Surrogate-model predictions

- CuSe₂(101) on NdTe(100): surrogate r2SCAN+rVV10 ideal work of separation 1.53 J m⁻²
- Ga(111) on TiTc(110): surrogate r2SCAN+rVV10 ideal work of separation 3.65 J m⁻²
- P-6m2 WC(10-11) on Pnma LaAsTe(100): surrogate r2SCAN+rVV10 (remark: this method failed a lab check: work of separation) ideal work of separation 2.09 J m⁻²
- Pb(111) on YRh₂(111): surrogate r2SCAN+rVV10 ideal work of separation 2.46 J m⁻²
- LiGa(100) on TiO(201): surrogate r2SCAN+rVV10 ideal work of separation 1.97 J m⁻²
- OsAl₂(001) on TmOI(001): surrogate r2SCAN+rVV10 ideal work of separation 0.48 J m⁻²
- Im-3m K(110) on Fm-3m Pt(110): surrogate r2SCAN+rVV10 ideal work of separation 1.87 J m⁻²
- Rb₂S(110) on YF₃(010): surrogate r2SCAN+rVV10 ideal work of separation 0.4 J m⁻²